Surrogate-model predictions

When a F atom occupying a Ge site next to Ni in place of one Ge atom in diamond-cubic Ge (Fd-3m) is calculated with ML-estimated HSE06 (remark: shallow levels aren't counted), the location of ε(+1/-1) above the valence band edge is 0.53 eV. We ran estimated HSE06 on a complex of the F_i defect and a single S atom replacing O at nearest-neighbour separation in bixbyite In2O3 and found that its binding energy (positive if they attract) (between neutral defects) is 0.91 eV. We ran estimated HSE06 on the Na_i-O_i pair in α-quartz SiO2 (remark: shallow levels aren't counted) and found that its thermodynamic charge transition level (+1/0) from the valence band is 2.76 eV. We ran surrogate HSE06 on the Te_Si substitutional defect in the first coordination shell of the Fe_i defect in diamond cubic Si (Fd-3m) (remark: shallow levels aren't counted) and found that its +2/+1 ionization level above the VBM is 0.56 eV. When a nearest-neighbor pair of Nb at a Hf site and substitutional In on the Hf sublattice in monoclinic HfO2 (P21/c) is calculated with ML-estimated HSE06 (remark: shallow levels aren't counted), the transition level above valence band (-1/-2) is 4.74 eV. When a complex of substitutional gallium on the oxygen sublattice and phosphorus at a hafnium site in Hf0.5Zr0.5O2 in hafnia's polar orthorhombic form, with Hf and Zr in alternate (001) planes is calculated with estimated HSE06, the defect-pair binding energy for Ga_O(+3) + P_Hf(+1) → Ga_O–P_Hf(+4) is 1.79 eV. When the Ti_Zr-Ti_Zr complex in m-ZrO2 is calculated with ML-predicted HSE06, the binding energy with pair and constituents neutral is 0.11 eV. We ran surrogate HSE06 on Li occupying one Al site with substitutional Ca on the Al site as its nearest neighbour in alpha-Al2O3 (R-3c) and found that its binding energy of the pair in charge state +1 is 1.4 eV. When a nearest-neighbor pair of a F atom occupying an O site and Cd on the Al site in rhombohedral LaAlO3 (R-3c) is calculated with ML-HSE06, the binding energy (Fermi level at the valence band's top) is 0.02 eV. When Zr substituting Ga and migrating via a Ga vacancy with charge +4 in zinc-blende GaSb is calculated with estimated r2SCAN, the activation energy for migration is 1.88 eV. When the Sn-on-Ca substitution with C at a site normally held by Ca as its nearest neighbour in fluorite CaF2 is calculated with ML-estimated HSE06, the binding energy (attraction positive) for C_Ca(-4) + Sn_Ca(-2) → C_Ca–Sn_Ca(-6) is 1.05 eV. When a single Cl atom replacing N paired with the Ta-on-Ga substitution at nearest-neighbour distance in wurtzite GaN (P63mc) is calculated with estimated HSE06, the binding energy of the neutral pair is 0.67 eV. When O hopping via vacancies in NiSi2 (Fm-3m) (fluorite-type, on Ni's site, paired with a vacancy of Ni) is calculated with ML-predicted r2SCAN, the energy barrier for diffusion (excluding formation) is 2.87 eV. We ran estimated HSE06 on the Pd_C substitutional defect directly beside one N atom in place of a host C atom in cubic diamond (C) and found that its equilibrium binding energy at the conduction band's bottom is 2.45 eV. When Cl substituting for S and Mg at a site normally held by Mo side by side in bulk 2H-MoS2 is calculated with surrogate HSE06, the stabilization energy of the pair in Cl_S(0) + Mg_Mo(-2) → Cl_S–Mg_Mo(-2) is 1.68 eV. We ran ML-predicted r2SCAN on the +2 state of Ni_C–V_C pair in 3C-SiC and found that its migration barrier is 5.83 eV. We ran ML-predicted HSE06 on Si on the Hf sublattice and one C atom in place of a host Hf atom side by side in hafnon, HfSiO4 and found that its binding energy (positive if they attract) (between neutral defects) is 0.88 eV. When the 1NN complex of a single Ga atom replacing P with a single Hf atom replacing Ga in cubic GaP is calculated with ML-HSE06, the binding energy of the pair in charge state +1 is 0.28 eV. When substitutional Y on the Zn site paired with the Li-on-Zn substitution at nearest-neighbour distance in zinc-blende ZnSe (F-43m) is calculated with ML-estimated HSE06, the binding energy (positive if they attract) (between neutral defects) is 2.85 eV. When Cu interstitial [+2] in ZnS (zinc-blende) is calculated with ML-predicted HSE06, the migration barrier is 0.48 eV. We ran ML-r2SCAN on nitrogen hopping via vacancies in CdTe (F-43m) (zinc-blende, on Te's site, paired with a vacancy of Te, charge -1) and found that its rate-limiting migration barrier is 1.85 eV. We ran ML-HSE06 on a complex of an I_O substitution and a missing O atom in bixbyite Y2O3 (remark: shallow levels aren't counted) and found that its +2/+1 level below the conduction band minimum is 1.87 eV. We ran ML-predicted HSE06 on a complex of Ga occupying one Sn site and Ti on the Sn sublattice at nearest-neighbour separation in litharge-type SnO and found that its binding energy with the Fermi level at the conduction band's bottom is -0.01 eV. We ran estimated HSE06 on the Re_Al-V_N complex in w-AlN (remark: shallow levels aren't counted) and found that its transition level for +4/+3 relative to the VBM is 0.32 eV.